Estimates for ideal, clean interfaces

1. hexagonal Ti$_2$GaC(0001)/trigonal Ta$_2$C(0001): surrogate r2SCAN+rVV10 ideal work of separation (W$_{sep}$) 5.6 J/m²
2. Imma MgB7(010) on Pm-3m ScF3(110): surrogate r2SCAN+rVV10 ideal work of separation (W$_{sep}$) 1.5 J/m²
3. tetragonal Ti$_3$Ge(101)/bcc Mo(110): surrogate r2SCAN+rVV10 ideal work of separation (W$_{sep}$) 4.4 J/m²
4. α-B$_6$O(10$\bar{1}$1)/orthorhombic GeSe(100): surrogate r2SCAN+rVV10 ideal work of separation (W$_{sep}$) 1.8 J/m²
5. cubic LiZn(100)/cubic SiC$_2$N$_4$(100): surrogate r2SCAN+rVV10 (remark: this method failed a lab check: work of separation) ideal work of separation (W$_{sep}$) 1.6 J/m²
6. hexagonal SrP(10$\bar{1}$0)/δ-UO$_3$(110): surrogate r2SCAN+rVV10 ideal work of separation (W$_{sep}$) 1.9 J/m²
7. hexagonal Be(0001)/hexagonal Ru(0001): surrogate r2SCAN+rVV10 ideal work of separation (W$_{sep}$) 4.8 J/m²
8. monoclinic Ni$_3$Sn$_4$(100)/orthorhombic Nb$_5$B$_6$(010): surrogate r2SCAN+rVV10 ideal work of separation (W$_{sep}$) 4.2 J/m²
9. hexagonal HfB$_2$(0001)/scheelite CaWO$_4$(101): surrogate r2SCAN+rVV10 (remark: this method failed a lab check: work of separation) ideal work of separation (W$_{sep}$) 1.6 J/m²
10. cubic Nb$_3$Pt(111)/cubic LuMg(100): surrogate r2SCAN+rVV10 ideal work of separation (W$_{sep}$) 3.8 J/m²
11. orthorhombic NiGe(001)/rhombohedral LiPb(10$\bar{1}$1): surrogate r2SCAN+rVV10 ideal work of separation (W$_{sep}$) 1.6 J/m²
12. hexagonal ZrB$_2$(10$\bar{1}$1)/tetragonal Ca$_4$Sb$_2$O(001): surrogate r2SCAN+rVV10 (remark: this method failed a lab check: work of separation) ideal work of separation (W$_{sep}$) 1.7 J/m²